Surrogate-model predictions

InGaZnO₄ (P2/m), Mn–Ta defect pair (Mn_Zn–Ta_Ga), an ordered alloy / ML-estimated HSE06 / association energy (neutral defects, positive if bound) 0.1 eV
GaN, Al–Na defect pair (Al_Ga–Naᵢ) / surrogate HSE06 / association energy (Fermi energy at mid-gap, positive if bound) 0 eV
monoclinic HfO2 (P21/c), Y on Hf's site next to a vacancy of Hf / ML-predicted HSE06 / association energy (Fermi energy at mid-gap, positive if bound) -0.62 eV
corundum (Al₂O₃), Si–Na defect pair (Si_O–Naᵢ) / ML-estimated HSE06 / association energy (Si_O′ + Naᵢ• → (Si_O-Naᵢ)×, positive if bound) 0.96 eV